Surrogate-model predictions

According to ML-estimated r2SCAN+rVV10, BaSnO3(110)/IrAs3(110) has a W_sep of 1.7 J/m2.

According to ML-estimated r2SCAN+rVV10, Fm-3m CoSi2(111) on Pm-3m LuPd(111) has a W_sep of 3 J/m2.

At the ML-estimated r2SCAN+rVV10 level, Ta3N5(001)/CuAlS2(110) shows a W_sep of 1.6 J/m2.

At the ML-estimated r2SCAN+rVV10 level, Pnma La2TiO5(001) on P-3m1 BaMg2As2(0001) shows a W_sep of 1.4 J/m2.

At the ML-estimated r2SCAN+rVV10 level, LuRh2(100)/ZrMo2(100) shows a W_sep of 5.7 J/m2.

According to ML-estimated r2SCAN+rVV10, CuGaS2(101)/Pb2ZrTiO6(100) [perovskite (110)] has a W_sep of 1 J/m2.

According to ML-estimated r2SCAN+rVV10, TaN(10-10) [P-6m2]/AlNbO4(110) (remark: this method failed a lab check: work of separation) has a W_sep of 0.8 J/m2.

At the ML-estimated r2SCAN+rVV10 level, Fe(110) in contact with N-ended antiperovskite-type Ti3AlN(001) (remark: this method has passed no lab check, and failed one on pairs that react) shows a W_sep of 3.7 J/m2.

According to ML-estimated r2SCAN+rVV10, Pm-3m LaPd3(100) on Pnma LaAsTe(101) (remark: this method failed a lab check: work of separation) has a W_sep of 1.8 J/m2.

At the ML-estimated r2SCAN+rVV10 level, BaSe3(101)/Sr4As2O(101) shows a W_sep of 1 J/m2.

At the ML-estimated r2SCAN+rVV10 level, I4/mmm ZrH2(101) on I4/mmm Pt2Si(100) shows a W_sep of 2.5 J/m2.

At the ML-estimated r2SCAN+rVV10 level, Li3NbO4(110)/tetragonal BaTiO3(110) shows a W_sep of 0.9 J/m2.

At the ML-estimated r2SCAN+rVV10 level, ScNi2(100)/RbTmO2(0001) (remark: this method failed a lab check: work of separation) shows a W_sep of 0.4 J/m2.

At the ML-estimated r2SCAN+rVV10 level, I4/mmm Ba4As2O(001) on P4/nmm WO3(001) shows a W_sep of 1.2 J/m2.

At the ML-estimated r2SCAN+rVV10 level, YSi(001)/TlBr(110) (remark: this method failed a lab check: work of separation) shows a W_sep of 0.9 J/m2.

At the ML-estimated r2SCAN+rVV10 level, I4/mmm Y2BiO2(101) on Fm-3m Ac(111) shows a W_sep of 1.9 J/m2.